| Compound | Symmetry | Case | Method | Remark | Result |
|---|---|---|---|---|---|
| Ba2Sr4Zr | P2/m | - | ML-r2SCAN | - | plasma frequency 1.27 eV |
| Ge18Si27Te55 glass | - | - | ML-r²SCAN+rVV10 | a learned potential made the glass | formation energy per atom 0.05 eV per atom |
| As4GeIn2Sn | I-42m | point defect V_In | ML-r²SCAN with HSE06 band edges | further charges may be stable | E(1+/0) - E_VBM 0.24 eV |
| MgTi deposited on zirconia, with 4.5 O/nm² at the interface | - | - | ML-r2SCAN | a learned potential made the glass | work per unit area to separate the interface without relaxation 3.62 J/m² |
| HfZrIr2Sb2 | P-4m2 | - | ML-HSE06 | - | estimated bandgap 1.55 eV |
| C13H11Br2PO | P-1 | - | ML-r²SCAN+rVV10 | - | effective mass of holes 8.1 m_e |
| N2SiSr | Pna2_1 | point defect Co_Sr | ML-HSE06 | further charges may be stable | E(1+/0) - E_VBM 0.35 eV |
| bilayer GeSb2Te4 | - | - | ML-r²SCAN+rVV10 | this method failed a lab check | work of adhesion (Wad) 0.328 J/m² |
| ordered Rb0.8K0.2F | I4 | - | ML-r2SCAN | - | effective mass of holes 6.6 m_e |
| BGe2H2Si9 | P3m1 | - | ML-r2SCAN | - | G 27.6 GPa |
| GeO6TiW | Cc | oxygen diffusion via vacancies, ion charge: -2, path: the easiest | ML-HSE06 on a learned potential's paths | - | diffusion energy barrier 1.03 eV |
| LiScNb2Te4 | Pmna | - | ML-r2SCAN | - | G 37.9 GPa |
| amorphous Hf37Ge30Nb24Al9 oxide | - | - | ML-r2SCAN | a learned potential made the glass | static relative permittivity 13.9 |
| GeO4Zn2 | Fddd | point defect Ge_Zn | ML-DD-RSH-CAM | further charges may be stable | E(1+/0) - E_VBM 4.98 eV |
| 74.6SiO2-21.8CaO-3.6Al2O3 glass (mol%) | - | - | ML-r²SCAN+rVV10 | a learned potential made the glass | formation energy per atom -3.08 eV per atom |
| Ge48Sb8Te34Se10 glass | - | - | ML-r²SCAN+rVV10 | a learned potential made the glass | ρ 5.43 g/cm3 |